Learned estimates of DFT results for real and hypothetical materials (not simulated directly).

We ran ML-HSE06 + SOC on Li₂SiSeS₂ (Imm2) and found that its effective mass of a hole (m*_h) is 0.90 m₀.

When Nd₂Tb₄O₈(O₂) (Cm) is calculated with ML-r2SCAN+U, the effective mass of a hole (m*_h) is 3.12 m₀.

When Zr4Si3SnO16 (P-62m) is calculated with ML-r2SCAN, the effective mass of a hole (m*_h) is 3.7 m₀.

When K3Si(NO3)F6 (P63/mmc) is calculated with ML-r2SCAN, the effective mass of a hole (m*_h) is 8.9 m₀.